Values estimated by a neural network (not calculations)

We ran ML-r²SCAN on C3La3N6O9U3Y2 [P-1] (temperature: 300 K) and found that its lattice thermal conductivity κ_l in the absence of isotopic disorder is 2.91 W/m·K.
When GaO3Sb [Pnma] (temperature: 300) is calculated with ML-r2SCAN+rVV10, the Tr(κ_L)/3 of the isotopically pure material at 300 K (BTE, r2SCAN functional) is 3.4 W/m·K.
When Ga13NaTe22Zn2 [P1] (temperature: 300) is calculated with ML-r2SCAN+rVV10, the Tr(κ_L)/3 of the isotopically pure material at 300 K (BTE, r2SCAN functional) is 1.91 W/m·K.
We ran ML-r²SCAN on Cs2Ge3O9Zr [P63/m] (temperature: 300 K) and found that its lattice thermal conductivity κ_l in the absence of isotopic disorder is 1.56 W/m·K.
We ran ML-r²SCAN on InSe3Y [P21/c] (temperature: 300) and found that its Tr(κ_L)/3 of the isotopically pure material at 300 K (BTE, r2SCAN functional) is 0.66 W/m·K.
When In2KSe4Tl [P4/nbm] (temperature: 300) is calculated with ML-r2SCAN+rVV10, the Tr(κ_L)/3 of the isotopically pure material at 300 K (BTE, r2SCAN functional) is 0.72 W/m·K.
When CeF6Fr2K [C2/c] (temperature: 300 K) is calculated with ML-r2SCAN+U, the lattice thermal conductivity κ_l in the absence of isotopic disorder is 0.75 W/m·K.
We ran ML-r²SCAN on Ca2MoN4W [P-6m2] (temperature: 300) and found that its Tr(κ_L)/3 of the isotopically pure material at 300 K (BTE, r2SCAN functional) is 47 W/m·K.
When GaMnNd3S7 [P63] (temperature: 300 K) is calculated with ML-r²SCAN, the lattice thermal conductivity κ_l in the absence of isotopic disorder is 1.86 W/m·K.
When Cl4O2Pd3S2Se [P-1] is calculated with ML-r2SCAN+rVV10, the Tr(κ_L)/3 of the isotopically pure material at 300 K (BTE, r2SCAN functional) is 1.76 W/m·K.
We ran ML-r2SCAN+rVV10 on Br6CdCs2La2Se2 [Iba2] (temperature: 300 K) and found that its lattice thermal conductivity κ_l in the absence of isotopic disorder is 0.35 W/m·K.
We ran ML-r²SCAN on Ca22Ga3N21Sn3 [Ibam] (temperature: 300) and found that its Tr(κ_L)/3 of the isotopically pure material at 300 K (BTE, r2SCAN functional) is 2.52 W/m·K.